Rough figures, taken from calculations and perturbed at random.

With the approximate DFT-HSE06 functional, the band offset shift (In$_{0.5}$Al$_{0.5}$P − In$_{0.5}$Ga$_{0.5}$P) for the hydrogen interstitial at the interface between In$_{0.5}$Al$_{0.5}$P and the In$_{0.5}$Ga$_{0.5}$P(001) substrate (at a coverage of 1.55 × 10¹⁴ atoms cm⁻²) works out to -0.03 eV.
For B migration by the interstitial mechanism in MgO (Fm-3m, rock-salt, charge +3), the migration barrier for 3D diffusion at the approximate DFT-r2SCAN level of theory is about 2.75 eV.
Checked the approximate DFT-HSE06 E$_{bind}$ for neutral defects (positive means attraction) for Al on Sn's site next to Sb on Sn's site in rutile SnO2 (P42/mnm) and got 2.51 eV.
We consider $\mathrm{Ag_{Cd}}$-$\mathrm{As_{Te}}$ in CdTe (remark: the host may rearrange around Ag_Cd–As_Te(0)), for which the approximate DFT-HSE06 E$_{bind}$ for neutral defects (positive means attraction) is 0.72 eV.
[approximate DFT-HSE06] The acceptor level (0/-1) above E$_{v}$ for $\mathrm{C_{N}}$-$\mathrm{Mg_{Al}}$ in AlN is 1.5 eV.
Estimated triple acceptor level (-2/-3) above E$_{v}$ for $\mathrm{Sc_{Hf}}$-$\mathrm{v_{O}}$ in monoclinic HfO$_{2}$ (remark: at or just beyond a band edge in HSE06) (approximate PBE0): about 5.83 eV.
With approximate DFT-HSE06, the E$_{bind}$ for neutral defects (positive means attraction) for $\mathrm{B_{Si}}$-$\mathrm{H_{i}}$ in 3C-SiC (F$\bar{4}$3m, #216) is 3.4 eV.
According to approximate r²SCAN (VASP, relaxed, k points: 4), the change in electron Schottky barrier height for As in a void of the film (site 3, with 3 Ti, 2 Ge and 2 Si as neighbours) at a contact of amorphous Ti0.50(Si,Ge)0.50 on Si0.5Ge0.5, sample 17 equals 0.15 eV.
Estimated hole barrier height for a-ZrO$_{2}$ with a Pd$_{3}$Be overlayer (remark: a learned potential made the glass; doubtful) (approximate r²SCAN with HSE06 band edges): 3.47 eV.
The approximate DFT-r2SCAN result for the change in the band offsets of Ge relative to Si$_{0.25}$Ge$_{0.75}$ of Sn substituting for Ge or Si at the interface of Ge grown on Si$_{0.25}$Ge$_{0.75}$(001) (at a coverage of 0.79 × 10¹⁴ atoms cm⁻²) (remark: the alloy is an ordered stand-in) is about 0.0 eV.
The E$_{bind}$ for $\mathrm{N_{O}}$ (q = 0) + $\mathrm{N_{O}}$ (q = +3) -> ($\mathrm{N_{O}}$-$\mathrm{N_{O}}$) (q = +3) (positive means attraction) obtained with approximate DFT-r2SCAN for N on O's site next to N on O's site in rutile SnO2 (P42/mnm) is 3.2 eV.
